These calculated values have been blurred a little, so none is exact

approximate r2SCAN run on tetragonal SrTiO3, interstitial Ru atom, q = +1, unpaired electrons: 1 (remark: The search reached its limit of time before it had tried every likely hop, so a lower path is likelier than usual; The lowest form's or the saddle's largest moves, in the smaller cell and then in HSE06, add up to over 0.8 Å, so HSE06's value is less sure) finished: migration barrier (in all three dimensions) = 1.98 eV
approximate r2SCAN run on WS2, Mn atom at an interstitial site, q = 0, bulk 2H, unpaired electrons: 3 (remark: In r2SCAN, at the highest saddle, 1.0 electrons are in levels that lie above the host's conduction edge or under 0.15 eV below it, so they may be the host's, and the defect may not hold this charge there) finished: energy barrier for diffusion (excluding formation) (within the (0 0 1) plane) = 0.2 eV
approximate r2SCAN run on Co, substitutional Sn on the Co sublattice diffusing with a Co vacancy, hcp finished: migration energy (in all three dimensions) = 1.45 eV
approximate HSE06 run on GaP [F-43m], Mg on Ga moving with a neighbouring V_Ga carrying total charge -4, zinc-blende (remark: The guest and the vacancy have formal charges of one sign, so they may repel, and be kept together only by the definition; In r2SCAN a form with the empty site further from the guest, or the host further rearranged, lies up to 0.3 eV below the lowest compact form; The r2SCAN search in 216 sites also met a path whose top is at only about 1.8 eV) finished: migration barrier (in all three dimensions) = 1.86 eV